| Formula | Theory | Remark | Ideal work of separation with unrelaxed surfaces [J/m²] |
|---|---|---|---|
| SnW/a-HfO2 | ML-r2SCAN | a learned potential made the glass | 0.42 |